Estimates only: a machine-learned model predicted what each named method would give, and no value below is a calculation or measurement. Some random noise has been added.

Using surrogate r2SCAN, we find that the segregation energy (final minus initial energy as the dopant leaves the semiconductor interior for the best interface site) for one Bi atom in place of a host Si atom at the boundary between SiGe (100) and a film of hafnium (remark: an idealized interface) is -2.1 eV.
Question: For the trimolybdenum silicide (A15)/silicon (110) interface with the Ru_i defect (remark: an idealized interface), what is the interface segregation energy in surrogate r2SCAN? Answer: -2.3 eV.
Based on surrogate r2SCAN, the segregation energy (negative when the best interface site is more stable than a site inside the semiconductor) for the W interstitial at the boundary between silicon (100) and a film of tin dioxide (remark: an idealized interface; a learned potential made the glass) is estimated at about 0.1 eV.
Surrogate r2SCAN puts the segregation energy (energy change on moving the dopant from inside the semiconductor to its most stable interface site) for Co at an interstitial site in the interfacial region of Zr$_{0.6}$Tm$_{0.4}$O$_{1.54}$N$_{0.17}$/silicon (100) (remark: an idealized interface; a learned potential made the glass) at about -2.1 eV.
Within surrogate r2SCAN, the segregation energy (energy change on moving the dopant from inside the semiconductor to its most stable interface site) for strontium on silicon (110) with an interstitial Co atom at the interface (remark: an idealized interface) comes to -2.2 eV.
The surrogate r2SCAN result for the dopant segregation energy (positive if the dopant prefers the semiconductor interior to every interface site) of the tungsten (bcc)/silicon (111) heterointerface hosting an extra Mo atom between lattice sites (remark: an idealized interface) is -2.62 eV.
For one F atom in an interstitial position at the interface of germanium (100) with an overlayer of zirconium monogermanide (remark: an idealized interface), surrogate r2SCAN gives the interface segregation energy (lowest-energy interface site minus semiconductor bulk site) as -1.69 eV.
Our surrogate r2SCAN estimate of the segregation energy (negative when the best interface site is more stable than a site inside the semiconductor) for a single Zn interstitial sitting between the Zr$_{0.7}$La$_{0.3}$O$_{1.85}$ film and the silicon (100) surface (remark: an idealized interface; a learned potential made the glass) is -1.3 eV.
Property: best-site segregation energy; system: an extra Mn atom between lattice sites in the interfacial region of erbium arsenide/silicon (100) (remark: an idealized interface); surrogate r2SCAN value: -2.01 eV.
Result for interstitial Li at the boundary between SiGe (100) and a film of Al$_{0.9}$Mg$_{0.1}$O$_{1.45}$ (remark: an idealized interface; a learned potential made the glass), surrogate r2SCAN level, interface segregation energy (referenced to the dopant inside the semiconductor, negative if the best interface site attracts it): about -2.6 eV.
In surrogate r2SCAN, the segregation energy (final minus initial energy as the dopant leaves the semiconductor interior for the best interface site) associated with niobium digermanide (CrSi2 type) on silicon (110) with an extra Ni atom between lattice sites at the interface (remark: an idealized interface) is -1.6 eV.
